Estimates for ideal, clean interfaces

RuTe2(100) covered by CsH(100) by surrogate r2SCAN+rVV10 => work of separation 0.35 J/m²
ZrNi3(0001) covered by SrMg(111) by surrogate r2SCAN+rVV10 => work of separation 2.42 J/m²
AuZn(110) covered by NbB2(0001) by surrogate r2SCAN+rVV10 => work of separation 3.86 J/m²
I4/mcm RbN3(101) on Pnma BaCu2Se2(001) by surrogate r2SCAN+rVV10 => work of separation 0.68 J/m²
MgMoN2(10-12) covered by AgIn5Se8(001) by surrogate r2SCAN+rVV10 => work of separation 0.52 J/m²
AuSn(10-11) covered by Ag(100) by surrogate r2SCAN+rVV10 => work of separation 1.71 J/m²
rhombohedral Al2O3(01-12) covered by Nb3Pt(110) by surrogate r2SCAN+rVV10 (remark: this method failed a lab check: work of separation) => work of separation 2.05 J/m²
Na2Te(111) covered by MoP(10-10) by surrogate r2SCAN+rVV10 (remark: this method failed a lab check: work of separation) => work of separation 0.51 J/m²
BaCl2(100) covered by SrTe(100) by surrogate r2SCAN+rVV10 => work of separation 0.62 J/m²
GaAsO4(01-12) covered by RbBr(110) by surrogate r2SCAN+rVV10 => work of separation 0.68 J/m²
P4/mmm MnPt(110) on Pmmn CuTe(001) by surrogate r2SCAN+rVV10 => work of separation 1.29 J/m²
NaI(100) covered by MgGeO3(110) by surrogate r2SCAN+rVV10 => work of separation 0.37 J/m²
LaCu2(0001) covered by Au(100) by surrogate r2SCAN+rVV10 => work of separation 2.84 J/m²
Cs2P3(001) covered by CaO2(001) by surrogate r2SCAN+rVV10 => work of separation 0.34 J/m²
AlSb(100) covered by Ta2Si(211) by surrogate r2SCAN+rVV10 (remark: this method failed a lab check: work of separation) => work of separation 2.26 J/m²
HfB12(110) covered by Pd3Te2(010) by surrogate r2SCAN+rVV10 => work of separation 2.74 J/m²